Surrogate-model predictions

At the estimated r2SCAN level, interstitially diffusing P in charge state +1 in polar orthorhombic HfO2 shows a migration barrier of 1.04 eV. According to estimated HSE06, a Li atom occupying an Al site beside an I_O substitution in α-Al2O3 (remark: shallow levels aren't counted) has a +1/-1 level relative to the VBM of 2.08 eV. At the estimated HSE06 level, Ag on Si's site next to Pt on Si's site in diamond cubic Si shows a pair binding energy at total charge -1 of 1.72 eV. At the ML-predicted HSE06 level, an interstitial Mn atom paired with substitutional Ga on the Ge site at nearest-neighbour distance in diamond-cubic Ge shows an energy gain upon Ga_Ge(-1) + Mn_i(+1) → Ga_Ge–Mn_i(0) of 0.54 eV. At the ML-predicted HSE06 level, N on O's site next to interstitial Na in beta-Ga2O3 (C2/m) shows a binding energy, neutral complex from neutral partners of 2.24 eV. According to estimated HSE06, Zn substituting for Ga as a nearest neighbour of Be substituting for Zn in crystalline InGaZnO4, with Ga and Zn ordered in rows (remark: shallow levels aren't counted) has an energy of the 0/-1 transition above the valence band top of 0.8 eV. At the ML-predicted HSE06 level, a complex of Cd at an Y site and substitutional Cl on the O sublattice in cubic Y2O3 shows an association energy for Cd_Y(0) + Cl_O(+1) → Cd_Y–Cl_O(+1) of 1.08 eV. At the ML-predicted HSE06 level, a potassium atom at an interstitial site beside a calcium atom occupying a tin site in rutile SnO2 shows a binding energy (positive if they attract) (Ca_Sn(0) + K_i(+1) → Ca_Sn–K_i(+1)) of 0.62 eV. According to surrogate HSE06, a complex of a La_Mo substitution and a Zr_Mo substitution in molybdenite (MoS2) (P63/mmc) (remark: shallow levels aren't counted) has a ε(-1/-2) above the valence band maximum of 0.85 eV. According to estimated HSE06, a N atom occupying an O site next to a Ni interstitial in hafnon, HfSiO4 has a binding energy associated with N_O(0) + Ni_i(+2) → N_O–Ni_i(+2) of 1.3 eV. According to surrogate HSE06, interstitial Co beside Al substituting for Ti in rutile TiO2 (remark: shallow levels aren't counted) has a ε(+1/0) − E_V of 2.41 eV. At the surrogate HSE06 level, a complex of interstitial Ni and the N-on-C substitution at nearest-neighbour separation in cubic diamond (C) shows a binding energy (positive if they attract) (N_C(+1) + Ni_i(+1) → N_C–Ni_i(+2)) of -1.05 eV. At the ML-predicted r2SCAN level, Pt interstitial, q = +2 in CdTe (zinc-blende) shows an activation energy for migration of 0.81 eV. According to ML-estimated HSE06, one K atom in an interstitial position and the V_Si defect on neighbouring sites in quartz (SiO2) (P3221) has a binding energy (positive if they attract) (v_Si(-4) + K_i(+1) → v_Si–K_i(-3)) of 5.21 eV. According to surrogate HSE06, interstitial F beside S replacing an As atom in zinc-blende GaAs has a reaction energy gain for S_As(+1) + F_i(-1) → S_As–F_i(0) of 0.54 eV. According to estimated HSE06, the Mn_i-Na_i complex in zinc-blende ZnS has a charge-neutral pair binding energy of 0.82 eV. At the ML-HSE06 level, P at a site normally held by Al adjacent to interstitial H in w-AlN (remark: shallow levels aren't counted) shows a position of the -1/-3 level above the VBM of 5.4 eV. At the estimated HSE06 level, the Fe interstitial and As occupying one Ge site on neighbouring sites in rutile GeO2 shows a pair binding energy for a Fermi level at the conduction band's bottom of 1.06 eV. According to ML-HSE06, Ca incorporated on the Zn sublattice adjacent to vanadium in an interstitial position in ZnO has an E_bind (energy released on pairing) for EF at the VBM of 0.1 eV. At the ML-r2SCAN level, C_i^+4 in tetragonal ZrO2 shows a diffusion barrier of 1.37 eV. According to ML-estimated HSE06, one C atom in place of a host W atom next to one Ca atom in place of a host W atom in bulk 2H-WS2 has an energy lowering upon pairing, C_W(0) + Ca_W(-1) → C_W–Ca_W(-1) of 1.48 eV. At the ML-estimated r2SCAN level, Ge(i) in charge state +2 in ZnTe (zinc-blende) shows a migration barrier of 0.89 eV. According to ML-r2SCAN, the Al_Si-V_Si pair in CoSi2 (fluorite-type) has an energy barrier for diffusion (excluding formation) of 2.21 eV. At the ML-estimated HSE06 level, a complex of a copper interstitial and a fluorine interstitial in bixbyite In2O3 (Ia-3) shows a binding energy of the neutral pair of 2.35 eV.